At the ML-r2SCAN+rVV10 level, C6H20N4Si (P-1) shows a hole mass of 7.5 m_0. At the ML-r2SCAN+rVV10 level, LaSbS2Br2 (P21/c) shows a hole mass of 2.33 m_0. At the ML-r2SCAN+U level, Ti14Cr6SbIO38 (P21) shows a hole mass of 15.2 m_0. According to ML-DFT-r2SCAN, Y11Nb3O24 (yttrium niobium oxide) (P1) has a hole mass of 7.4 m_0. At the ML model of a calculation of effective masses (r2SCAN on HSE06's structure, without spin-orbit coupling) level, ordered In0.8Al0.2N (Cm) shows a mean hole effective mass m_h* of 1.26 m_0. At the ML-DFT-r2SCAN level, RbSrCa2Al2F13 (C2/c) shows a hole mass of 21.4 m_0. At the ML-r2SCAN+U+rVV10 level, CsWCl6 (cesium hexachlorotungstate(V)) (C2/c) shows a hole mass of 9.3 m_0. At the ML-DFT-r2SCAN level, La2Ti4ZnGeO14 (P-1) shows a hole mass of 5.3 m_0. At the ML-r2SCAN+rVV10 level, C22H30CuN4O14S2 (P-1) shows a hole mass of 16.8 m_0. At the ML-DFT-r2SCAN level, Li2Ba4Mo2O11 (lithium barium molybdenum oxide) (Amm2) shows a hole mass of 3.7 m_0. At the ML-r2SCAN+rVV10 level, N12H19Ga (P-1) shows a hole mass of 9.1 m_0. At the ML-r2SCAN+rVV10 level, Rb2HfSn5Cl16 (I4/mcm) shows a hole mass of 2.46 m_0. At the ML-r2SCAN+rVV10 level, K2Sc2PaS6 (potassium scandium protactinium sulfide) (C2/m) shows a hole mass of 35 m_0. According to ML-DFT-r2SCAN, Sr6ZnNb2O12 (C2/m) has a hole mass of 2.04 m_0. According to ML-r2SCAN+rVV10, InHS (C2/m) has a hole mass of 1.26 m_0. At the ML-DFT-r2SCAN level, Na3Zn2AuO6 (C2/m) shows a hole mass of 2.76 m_0. According to ML-DFT-r2SCAN, Na3Cr11S18 (sodium chromium sulfide) (C2/m) has a hole mass of 4.9 m_0. At the ML-DFT-r2SCAN level, KHgRhF6 (Cmcm) shows a hole mass of 10.4 m_0. At the ML-HSE06 with spin–orbit coupling level, PbErCuSe3 (lead erbium copper selenide) (Pnma) shows a hole mass of 0.95 m_0. According to ML-r2SCAN+rVV10, K2AgZnF5 (potassium silver zinc fluoride) (Cmc21) has a hole mass of 8.3 m_0. According to ML-DFT-r2SCAN, NaLi2Sb (sodium lithium antimonide) (Fm-3m) has a hole mass of 0.40 m_0. According to ML-r2SCAN+U, Ba3Ca5Mn5Ti3O24 (P1) has a hole mass of 2.79 m_0. At the ML-r2SCAN+rVV10 level, Ag(NH3)I (P21/m) shows a hole mass of 1.36 m_0. According to ML-DFT-r2SCAN, NdMoReO8 (neodymium molybdenum rhenium oxide) (P4/mmm) has a hole mass of 5.0 m_0. At the ML-DFT-r2SCAN level, LiBF4 (Cmmm) shows a hole mass of 6.7 m_0. At the ML-r2SCAN+rVV10 level, K2CdI2F2 (I4/mmm) shows a hole mass of 1.74 m_0. At the ML-r2SCAN+rVV10 level, C12H26Br2P2O2 (P-1) shows a hole mass of 9.2 m_0. At the ML-DFT-r2SCAN level, CaZnPF (I41/a) shows a hole mass of 0.73 m_0. At the ML-r2SCAN+rVV10 level, Ca3Nb2Te2As6F40 (P-4m2) shows a hole mass of 14.3 m_0. At the ML-r2SCAN+rVV10 level, Cs2SeBr2Cl4 (I4/mmm) shows a hole mass of 1.66 m_0. At the ML-r2SCAN+rVV10 level, CaB2Se6 (Cmce) shows a hole mass of 0.85 m_0. According to ML-r2SCAN+rVV10, C17H16O4 (P1) has a hole mass of 10.1 m_0.